Within ML-DD-RSH-CAM, antisite Al on the P sublattice in barium aluminum phosphide (Ba3Al2P4) (C2/c) (remark: further charges may be stable) is found to have a (0/1−) charge transition level above the VBM of 1.11 eV.

Within ML-r2SCAN+rVV10 with HSE06 band edges, a S interstitial in GaGe2S5Sn2 (Pbca) (remark: further charges may be stable) is found to have a (0/1−) charge transition level above the VBM of 0.87 eV.

C replacing Te in aluminum telluride (AlTe) (C2/m) was studied in ML-HSE06 (remark: further charges may be stable), where its (0/1−) charge transition level above the VBM equals 0.46 eV.

A P vacancy in Cd2O17P6 (P21/c) was studied in ML-DD-RSH-CAM (remark: further charges may be stable), where its (0/1−) charge transition level above the VBM equals 4.78 eV.

Within ML-HSE06, W replacing Ba in cesium barium cadmium oxide (Cs2BaCd2O4) (C2/m) (remark: further charges may be stable) is found to have a (0/1−) charge transition level above the VBM of 3.05 eV.

Within ML-r2SCAN with HSE06 band edges, K replacing Ba in barium scandium oxide (Ba3Sc4O9) (R-3m) (remark: further charges may be stable) is found to have a (0/1−) charge transition level above the VBM of 0.56 eV.

Within ML-HSE06, Ag on Ga's site in AgGaSeTe (Cc) (remark: further charges may be stable) is found to have a (0/1−) charge transition level above the VBM of 0.16 eV.

P replacing Se in magnesium selenide (MgSe) (P63mc) was studied in ML-r2SCAN+rVV10 with HSE06 band edges (remark: further charges may be stable), where its (0/1−) charge transition level above the VBM equals 1.48 eV.